The following values are all machine-learning estimates of the named functional's results, rather than calculations or measurements. Some random noise has been added.

Evaluating the binding energy for Br on the Si sublattice paired with a single Fe atom replacing Si at nearest-neighbour distance in SiGe (F-43m) (remark: all defects neutral) with ML-HSE06 gives about 1.7 eV.
The ML-HSE06 result for the binding energy (drop in energy from two distant neutral defects to one neutral pair) of the nearest-neighbour configuration of P on the Mo sublattice and substitutional Si on the S site in MoS2 (P63/mmc) is 1.7 eV.
For CuZn(110)/Fe2P-type Pd2Si(10-11) with 1.2e15 atoms/cm² of Cl between film and substrate (remark: this method has passed no lab check, and failed one on pairs that react), ML-r2SCAN+rVV10 gives the relaxed separation work as 0.8 J/m2.
Our ML-HSE06 estimate of the pair binding strength (energy by which the neutral pair lies below its separate neutral constituents) for the Y-on-Si substitution in the first coordination shell of the Be_Ge substitutional defect in SiGe is about 1.58 eV.
If ML-r2SCAN is used for the amorphous Al0.5Ca0.5O0.91N0.23/Si3Ge(001) interface with an extra Nb atom between lattice sites (remark: an idealized interface; a learned potential made the glass), the resulting segregation energy per dopant atom is 0.4 eV.
